Machine-learning estimates, not calculations

We ran ML-estimated r2SCAN+rVV10 on Pnma thorium diselenide (100) on top of Fm3̄m potassium chloride (100) and found that its work of separation (WoS) is 0.17 J/m².
We ran ML-estimated r2SCAN+rVV10 on I4̄2d silver indium sulfide (101) on top of C2/m SrBi₂O₄(100) and found that its work of separation (WoS) is 0.42 J/m².
We ran ML-estimated r2SCAN+rVV10 on Pm3̄m YPt₃(100) on top of I4/mcm dinickel boride (101) and found that its work of separation (WoS) is 4.05 J/m².
When P6₃/mmc Ta₂GaC(0001) on top of P2/c yttrium tantalate (001) is calculated with ML-estimated r2SCAN+rVV10 (remark: this method failed a lab check: work of separation), the work of separation (WoS) is 2.22 J/m².
When Pm3̄m NbRh₃(111) on top of Fm3̄m Co₂MnSn(111) is calculated with ML-estimated r2SCAN+rVV10, the work of separation (WoS) is 4.46 J/m².
When Pnma palladium monosilicide (011) on top of P2₁2₁2₁ barium metasilicate (001) is calculated with ML-estimated r2SCAN+rVV10 (remark: this method failed a lab check: work of separation), the work of separation (WoS) is 1.26 J/m².
When Cmcm YGe3(010) on Pm-3m PaIr3(100) is calculated with ML-estimated r2SCAN+rVV10, the work of separation (WoS) is 5.17 J/m².
We ran ML-estimated r2SCAN+rVV10 on Cmcm Nb2B3(010) on Pm-3m MgPd(110) and found that its work of separation (WoS) is 2.93 J/m².
When P63/mmc V2GaC(0001) on Fd-3m ZrMo2(111) is calculated with ML-estimated r2SCAN+rVV10, the work of separation (WoS) is 5.27 J/m².
We ran ML-estimated r2SCAN+rVV10 on Fd3̄m ScNi₂(110) on top of Pm3̄m Pd₃Sn(111) and found that its work of separation (WoS) is 3.45 J/m².
When Cmcm TaB(010) on Fm-3m Co2MnSi(111) is calculated with ML-estimated r2SCAN+rVV10, the work of separation (WoS) is 5.45 J/m².
We ran ML-estimated r2SCAN+rVV10 on Pm-3m VIr3(111) on P63/mmc SrIn2P2(0001) (remark: this method failed a lab check: work of separation) and found that its work of separation (WoS) is 2.75 J/m².